Estimates, from a fitted model

ML-estimated work function [eV]:
Na2Cr4O13 is 5.95
Mn3Si2Bi6O16 is 4.95
orthorhombic Ba3Se2S (#71) is 3.44
Sc0.84Si1.16N2 is 4.03
YPSe3Te is 5.13
Mo2Sn3Se4S6 is 5.08
Mo0.95Ni0.05Te2 is 4.82